Surrogate-model predictions

Task: estimate the estimated HSE result for the magnesium-zinc pair (Mg_Si–Zn_Si) in diamond cubic Si in Fd-3m.
Answer: pairing energy (neutral pair from neutral constituents, positive means attraction) 1.91 eV

Task: estimate the estimated HSE result for interstitial nitrogen paired with interstitial vanadium in monoclinic HfO2.
Answer: pairing energy (EF at midgap, positive means attraction) 1.53 eV

Task: estimate the ML-HSE result for the phosphorus-sulfur pair (P_Ge–S_Ge) in zinc-blende Si0.5Ge0.5 (modeled as an ordered alloy).
Answer: pairing energy (EF at the VBM, positive means attraction) -0.57 eV

Task: estimate the ML-predicted HSE result for the silver-copper pair (Ag_Zn–Cu_i) in zinc-blende ZnS.
Answer: pairing energy ((Ag_Zn–Cu_i)^{•} from Ag_Zn^{×} + Cu_i^{•}, positive means attraction) 0.87 eV

Q: What does ML-estimated HSE give for the copper-sulfur pair (Cu_Ti–S_O) in anatase TiO2?
A: The pairing energy (EF at midgap, positive means attraction) is 3.27 eV.

Task: estimate the ML-HSE result for an aluminum substitutional on silicon paired with a vanadium substitutional on carbon in 4H-SiC.
Answer: pairing energy ((Al_Si–vanadium_C)^{×} from Al_Si′ + vanadium_C^{•}, positive means attraction) 0.82 eV

Task: estimate the ML-HSE result for the phosphorus-titanium pair (P_Sr–Ti_Sr) in antiferrodistortive SrTiO3.
Answer: pairing energy ((P_Sr–Ti_Sr)^{•••••} from P_Sr^{•••} + Ti_Sr^{••}, positive means attraction) 0.33 eV

Q: What does ML-HSE give for the phosphorus-yttrium pair (P_Si–Y_Si) in α-quartz SiO2?
A: The pairing energy ((P_Si–Y_Si)^{••} from P_Si^{•} + Y_Si^{•}, positive means attraction) is 0.11 eV.

Q: What does estimated HSE give for the chlorine-manganese pair (Cl_i–Mn_i) in cubic CeO2?
A: The pairing energy ((Cl_i–Mn_i)^{•••••} from Cl_i^{•} + Mn_i^{••••}, positive means attraction) is -0.04 eV.

Q: What does estimated HSE give for the lithium-hydrogen pair (Li_Al–H_i) in sapphire (Al2O3)?
A: The pairing energy ((Li_Al–H_i)′′′ from Li_Al′′ + H_i′, positive means attraction) is -0.65 eV.

Q: What does ML-predicted HSE give for a substitutional indium atom paired with interstitial vanadium in Ge-I?
A: The pairing energy ((In_Ge–vanadium_i)^{•} from In_Ge′ + vanadium_i^{••}, positive means attraction) is 0.81 eV.

Task: estimate the ML-HSE result for the silicon-fluorine pair (Si_S–F_i) in tungstenite (WS2) in P63/mmc.
Answer: pairing energy ((Si_S–F_i)′ from Si_S^{×} + F_i′, positive means attraction) 0.59 eV

Task: estimate the estimated HSE result for the silicon-lithium pair (Si_In–Li_i) in zinc-blende InP in F-43m.
Answer: pairing energy ((Si_In–Li_i)^{••} from Si_In^{•} + Li_i^{•}, positive means attraction) -0.4 eV

Q: What does ML-HSE give for the arsenic-sodium pair (As_O–Na_Zn) in wurtzite ZnO?
A: The pairing energy ((As_O–Na_Zn)′′ from As_O′ + Na_Zn′, positive means attraction) is -0.8 eV.

Task: estimate the ML-estimated HSE result for the barium-calcium pair (Ba_Sn–Ca_Sn) in rutile SnO2 in P42/mnm.
Answer: pairing energy ((Ba_Sn–Ca_Sn)^{×} from Ba_Sn^{×} + Ca_Sn^{×}, positive means attraction) 2.16 eV

Task: estimate the ML-estimated HSE result for the arsenic-manganese pair (As_Ga–Mn_i) in monoclinic Ga2O3.
Answer: pairing energy ((As_Ga–Mn_i)^{•••} from As_Ga^{••} + Mn_i^{•}, positive means attraction) -0.58 eV